According to ML-r2SCAN+rVV10 with HSE06 band edges, 1L-ZrNCl supported on ruthenium(0001) (remark: this method failed a lab check) has a Φ$_{Bn}$ of 0.10 eV.

At the ML-r2SCAN+rVV10 with HSE06 band edges level, 1L-α-In$_{2}$Se$_{3}$ (tetrahedral indium down) supported on bismuth(0001) (remark: this method failed a lab check) shows a Φ$_{Bn}$ of 0.32 eV.

At the ML-r2SCAN+rVV10 with HSE06 band edges level, 1L-ZrNCl supported on zirconium silicon telluride (remark: this method failed a lab check) shows a Φ$_{Bn}$ of 0.34 eV.

At the ML-r2SCAN+rVV10 with HSE06 band edges level, 1L-HfS$_{2}$ supported on nickel disilicide (111) (remark: this method failed a lab check) shows a Φ$_{Bn}$ of 0.35 eV.

According to ML-r2SCAN+rVV10 with HSE06 band edges, 1L-WSi$_{2}$N$_{4}$ supported on gallium(010) (remark: this method failed a lab check) has a Φ$_{Bn}$ of 1.43 eV.

According to ML-r2SCAN+rVV10 with HSE06 band edges, 1L-HfS$_{2}$ supported on lead(110) (remark: this method failed a lab check) has a Φ$_{Bn}$ of 0.24 eV.

At the ML-r2SCAN+rVV10 with HSE06 band edges level, 1L-α-In$_{2}$Se$_{3}$ (octahedral indium down) supported on zinc(0001) (remark: this method failed a lab check) shows a Φ$_{Bn}$ of -0.52 eV.

At the ML-r2SCAN+rVV10 with HSE06 band edges level, 1L-GaSe supported on nickel(100) (remark: this method failed a lab check) shows a Φ$_{Bn}$ of 0.94 eV.